A fitted model's guesses.

Formula	Symmetry	System	Method	Remark	Result
GaP/In0.25Al0.75As0.5P0.5 heterojunction on a (110) GaAs substrate	-	-	ML-HSE06 with spin–orbit coupling	this method failed a lab check	valence band lineup (GaP measured from In0.25Al0.75As0.5P0.5) 0.3 eV
Si4O7Te	P6/mmm	neutral O vacancy, O-rich	ML-r2SCAN+rVV10	-	E_f 5.5 eV
triclinic Bi14MoO24	P1	-	an ML model of a calculation of effective masses (r2SCAN on HSE06's structure, without spin-orbit coupling)	-	direction-averaged hole mass 8 m_e
In0.25Ga0.75As/Ge on Al0.875Ga0.125P0.6875Sb0.3125(110)	-	-	ML-HSE06 with spin–orbit coupling	this method failed a lab check	valence band lineup (In0.25Ga0.75As measured from Ge) -0.5 eV
orthorhombic CoGeIr	Cmcm	-	ML-r²SCAN	-	bulk elastic modulus 211 GPa
monoclinic Ag3Cu9MoOsSc7	C2/m	-	ML-r²SCAN	-	ωp 2.7 eV
melt-quenched amorphous Se-B-Sb (24 at.% B and 20 at.% Sb, balance Se)	-	-	ML-r2SCAN with HSE06's shift	a learned potential made the glass; this method failed a lab check	estimated optical band gap Eg from the Tauc plot 1.7 eV
orthorhombic Au2Bi3Na3	Cmcm	(0 0 1) surface	ML-r²SCAN	-	vacuum work function 3.6 eV